1. As6P2Se17Zn3 (C2, no. 5): an ML model of an optimally tuned hybrid with spin-orbit coupling estimated bandgap energy 2.0 eV
2. Na4PdPtTe4 (Pmc21, no. 26): ML-hybrid DFT (HSE06) estimated bandgap energy 0.8 eV
3. Bi3Nb12NiO36 (P1, no. 1): ML-hybrid DFT (HSE06) estimated bandgap energy 1.9 eV
4. CuInSr2 (P3m1, no. 156): ML-hybrid DFT (HSE06) estimated bandgap energy 0.0 eV
5. CoZr4S8 (C2/m): ML-hybrid DFT (HSE06) estimated bandgap energy 0.0 eV
6. AtBr13Cs2K12 (P2221, no. 17): ML-hybrid DFT (HSE06) estimated bandgap energy 4.6 eV
7. BeGdMg6RbSe3Te6 (Cmcm, no. 63): ML-hybrid DFT (HSE06) estimated bandgap energy 2.6 eV
8. AgAlMgO10Ti4 (P-1, no. 2): ML-hybrid DFT (HSE06) estimated bandgap energy 1.5 eV
9. K3NaO8Se2 (P-3m1, no. 164): ML-hybrid DFT (HSE06) estimated bandgap energy 5.9 eV
10. KO8Ta3 (P21/m, no. 11): ML-DD-r2SCANH with spin-orbit coupling estimated bandgap energy 6.2 eV
11. IrNSr2Th (P4/mmm, no. 123): ML-hybrid DFT (HSE06) estimated bandgap energy 0.0 eV
12. Au2CsP4RbS14 (P3, no. 143): ML-hybrid DFT (HSE06) estimated bandgap energy 2.2 eV
13. C4CoLuNaP3 (Cc, no. 9): ML-hybrid DFT (HSE06) estimated bandgap energy 1.3 eV
14. Ba3Ge8N8O8Sr (P1, no. 1): ML-hybrid DFT (HSE06) estimated bandgap energy 4.4 eV
15. Cl6FrV (C2/m, no. 12): ML-hybrid DFT (HSE06) estimated bandgap energy 1.8 eV
16. Ga2LaP3 (Pc, no. 7): ML-hybrid DFT (HSE06) estimated bandgap energy 0.6 eV
17. BFeO5Si (Pnma, no. 62): ML-hybrid DFT (HSE06) estimated bandgap energy 3.8 eV
18. Nd2(Ti4H4O4)2(Ti2O4)·2H2O (P-1, no. 2): ML-hybrid DFT (HSE06) (remark: 4f levels left out) estimated bandgap energy 1.1 eV
19. Ba4Co2Ag9Te12 (I-4m2): ML-hybrid DFT (HSE06) estimated bandgap energy 0.0 eV
20. Cl8Mn2Na3 (P-1, no. 2): ML-hybrid DFT (HSE06) estimated bandgap energy 0.2 eV
21. Be2GaCu4SiO8 (P1): ML-hybrid DFT (HSE06) estimated bandgap energy 0.8 eV
22. Br3Ca (Pmmn, no. 59): ML-hybrid DFT (HSE06) estimated bandgap energy 0.1 eV
23. Al5Er2Fe12Ni2W3 (Cm, no. 8): ML-hybrid DFT (HSE06) (remark: 4f levels left out) estimated bandgap energy 0.0 eV
24. N3Nb4 (C2221, no. 20): ML-hybrid DFT (HSE06) estimated bandgap energy 0.0 eV
25. N2SZr2 (P-3m1, no. 164): ML-hybrid DFT (HSE06) estimated bandgap energy 1.4 eV
26. Ba3F16PbRe2 (C2/m, no. 12): ML-hybrid DFT (HSE06) estimated bandgap energy 3.0 eV
27. Na3O6SbZn2 (C2/m, no. 12): ML-hybrid DFT (HSE06) estimated bandgap energy 4.0 eV
28. Ti2CoVN4 (C2/m): ML-hybrid DFT (HSE06) estimated bandgap energy 0.0 eV
29. Ba3O6Pa (C2/m, no. 12): ML-hybrid DFT (HSE06) estimated bandgap energy 0.0 eV
30. MgTe2Zn (R3m, no. 160): ML-hybrid DFT (HSE06) estimated bandgap energy 2.4 eV
31. AuO6Yb3 (P-1, no. 2): ML-hybrid DFT (HSE06) estimated bandgap energy 3.7 eV
32. Ba4CaCl10 (R-3m, no. 166): ML-hybrid DFT (HSE06) estimated bandgap energy 6.5 eV